Estimates from a network trained on simulations for materials that may not exist (not calculations).

Task: estimate the ML-r2SCAN+rVV10 result for K₃TlSb₂S₆ (C2/m, No. 12).
Answer: hole mass 1.12 m_e

Task: estimate the ML-r2SCAN result for Rb₂Mg₃Mo₆O₁₆ (P3̄m1, No. 164).
Answer: shear modulus 52 GPa

Task: estimate the ML-r2SCAN result for LiBa₂B₅O₁₀ (P2₁/m, No. 11).
Answer: hole mass 6.3 m_e

Q: What does ML-r2SCAN+rVV10 with HSE06 band edges give for a carbon-for-arsenic substitution (CAs) in SrMg₂As₂ (P3̄m1, No. 164) (remark: further charges may be stable)?
A: The transition level above valence band (0/-1) is 0.46 eV.

Task: estimate the ML-r2SCAN with HSE06 band edges result for a nitrogen-for-oxygen substitution (NO) in Li₂W₂O₇ (P1̄, No. 2) (in the growth limit that most favours this defect) (remark: further charges may be stable).
Answer: formation energy with Fermi level in mid gap 3.09 eV

Task: estimate the ML-r2SCAN+rVV10 result for a dilute Zn solute in C (R-3m).
Answer: heat of solution from its element 6.72 eV

Task: estimate the ML-r2SCAN result for Ir₅TlAs (P4/mmm, No. 123).
Answer: resistivity at 300 K 35.3 μΩ cm

Q: What does ML-r2SCAN+rVV10 give for La₆PdSb₂ (P6̄2m, No. 189)?
A: The energy of formation is -0.88 eV per atom.

Q: What does ML-r2SCAN give for Zn5BaS6 (P31m)?
A: The shear modulus is 27.8 GPa.

Q: What does ML-r2SCAN+rVV10 with HSE06 band edges give for CuPd(110) on top of Zr-terminated calcium zirconate (010) (orthorhombic perovskite structure)?
A: The electron barrier is 2.66 eV.

Q: What does ML-r2SCAN give for Sc3In on BP(110)?
A: The interface energy is -0.69 J/m².

Task: estimate the ML-r2SCAN+rVV10 result for amorphous SiCNO (atomic ratio Si:C:N:O = 18:69:9:4, ρ = 2.925 g/cm³) (remark: a learned potential made the glass).
Answer: formation energy 0.18 eV/atom

Q: What does ML-r2SCAN give for In₂TaO₅ (P1̄, No. 2)?
A: The hole mass is 2.99 m_e.

Task: estimate the ML-r2SCAN result for a neutral rhodium vacancy (VRh) in NbRhSi (Pnma, No. 62) (Rh-rich conditions).
Answer: defect formation energy 3.02 eV

Q: What does ML-r2SCAN give for LiMg(SO₄)F (1 0 1) (Pnma, No. 62) (from the bulk band edges)?
A: The ionization potential is 7.80 eV.

Q: What does ML-r2SCAN+rVV10 give for Cs₆AlAuS₆ (C2/m, No. 12)?
A: The hole mass is 5.9 m_e.